Estimated by a model fitted to DFT

crystal; method; remark; work of separation W_sep [J m-2]
hexagonal Zr(101̄1) deposited on tetragonal CoGa₃(001); ML-r2SCAN+rVV10; -; 3.72
P63/mmc Ti3SiC2(10-12) on Fddd TiSi2(111); ML-r2SCAN+rVV10; -; 2.49
I4/mcm CoSn2(101) on P-3m1 SnS2(0001); ML-r2SCAN+rVV10; this method failed a lab check: work of separation; 0.48
Sn(100) in contact with rock salt-structured NbC(110); ML-r2SCAN+rVV10; this method has passed no lab check, and failed one on pairs that react; 2.27
1T-PtTe₂(0001) deposited on orthorhombic Cu₂SnTe₃(010); ML-r2SCAN+rVV10; -; 0.32
fcc Ag(100) deposited on cubic HfW₂(100); ML-r2SCAN+rVV10; -; 3.16
CuPd(110) in contact with CuAl2-structured Ta₂Si(101); ML-r2SCAN+rVV10; this method has passed no lab check, and failed one on pairs that react; 4.31
P4/mmm Ba2Nb5O9(001) on Fd-3m ZnGa2O4(100); ML-r2SCAN+rVV10; this method failed a lab check: work of separation; 2.07
CuAu(101) in contact with Sr-terminated orthorhombic perovskite-structured SrZrO₃(101); ML-r2SCAN+rVV10; this method failed a lab check: a work of adhesion's change between two substrates; 0.93
orthorhombic NbB(010) deposited on tetragonal ScVO₄(101); ML-r2SCAN+rVV10; this method failed a lab check: work of separation; 2.34
rhombohedral NaNO₃(101̄1) deposited on scheelite-type CaZnF₄(001); ML-r2SCAN+rVV10; -; 0.52
tetragonal Ti₂N(111) deposited on δ-UO₃(110); ML-r2SCAN+rVV10; this method failed a lab check: work of separation; 3.38
P63/mmc NiSb(10-10) on Fm-3m CaF2(111); ML-r2SCAN+rVV10; this method failed a lab check: work of separation; 0.22
bcc V(100) deposited on cubic CuI(100); ML-r2SCAN+rVV10; this method failed a lab check: work of separation; 1.47
R-3m Sb2Te2Se(0001) on R-3 YI3(0001); ML-r2SCAN+rVV10; -; 0.22
hexagonal Zr(0001) deposited on wurtzite-derived Mg₂PN₃(100); ML-r2SCAN+rVV10; this method failed a lab check: work of separation; 1.95